Task: estimate the ML-r²SCAN result for Ru in the Ti matrix (T = 850 K).
Answer: free energy of grain boundary segregation -0.53 eV

Task: estimate the ML-r²SCAN result for H in the Ni matrix (T = 500 K).
Answer: free energy of grain boundary segregation -0.29 eV

Q: What does ML-r²SCAN give for the K impurity in HCP Co at T = 900 K?
A: The free energy of grain boundary segregation is -1.71 eV.

Task: estimate the ML-r²SCAN result for Li in the Mo matrix (T = 400 K).
Answer: free energy of grain boundary segregation -0.60 eV

Q: What does ML-r²SCAN give for O in the Pt matrix (T = 800 K)?
A: The free energy of grain boundary segregation is -0.47 eV.

Task: estimate the ML-r²SCAN result for P in Cu at 900 K.
Answer: free energy of grain boundary segregation -0.83 eV

Task: estimate the ML-r²SCAN result for Pd in the Al matrix (T = 400 K).
Answer: free energy of grain boundary segregation -0.40 eV

Task: estimate the ML-r²SCAN result for the Pd impurity in HCP Co at T = 750 K.
Answer: free energy of grain boundary segregation -0.26 eV

Q: What does ML-r²SCAN give for Cu in Au at 800 K?
A: The free energy of grain boundary segregation is -0.16 eV.

Task: estimate the ML-r²SCAN result for I in the Co matrix (T = 800 K).
Answer: free energy of grain boundary segregation -1.25 eV

Task: estimate the ML-r²SCAN result for S in the Cu matrix (T = 750 K).
Answer: free energy of grain boundary segregation -0.95 eV

Q: What does ML-r²SCAN give for Hf in the Al matrix (T = 600 K)?
A: The free energy of grain boundary segregation is -0.33 eV.

Q: What does ML-r²SCAN give for As in the Ta matrix (T = 800 K)?
A: The free energy of grain boundary segregation is -1.43 eV.

Task: estimate the ML-r²SCAN result for H in Al at 900 K.
Answer: free energy of grain boundary segregation -0.18 eV

Q: What does ML-r²SCAN give for Al in the Ta matrix (T = 650 K)?
A: The free energy of grain boundary segregation is -0.62 eV.

Q: What does ML-r²SCAN give for Au in the Ni matrix (T = 900 K)?
A: The free energy of grain boundary segregation is -0.59 eV.